Q: What does ML-r²SCAN+rVV10 give for Mg2Sc2Si3 (Cmcm)?
A: The predicted band gap E_g is 0.00 eV.

Task: estimate the ML-r²SCAN+rVV10 result for P-62m NaO(10-10) on Fm-3m Cu(111), fit 2 (remark: this method failed a lab check).
Answer: work of separation per unit area 1.60 J/m²

Q: What does ML-r²SCAN+U give for the (0001) surface plane of Sc3GaO6 (R-3)?
A: The surface energy per unit area is 1.50 J/m².

Q: What does ML-HSE06 give for HgCdI4 (P-1)?
A: The predicted band gap E_g is 2.59 eV.

Task: estimate the ML-r2SCAN result for CsSbS2 (P21/c).
Answer: electronic dielectric permittivity ε_el (r2SCAN meta-GGA) 5.24

Q: What does ML-HSE06+SOC give for GaAsP (P fraction 0.4375)/SnGe (Ge fraction 0.5), pseudomorphic on GaAs(001) (remark: this method failed a lab check)?
A: The conduction band step from GaAs0.5625P0.4375 to Sn0.5Ge0.5 is -0.51 eV.

Q: What does ML-r2SCAN give for phosphorus in iridium at 700 K?
A: The Gibbs free energy of grain boundary segregation is -1.77 eV.

Task: estimate the ML-r²SCAN+U result for K4Fe2S5 (P21/c) (remark: without LO-TO splitting).
Answer: highest optical phonon frequency at Γ 394 cm^-1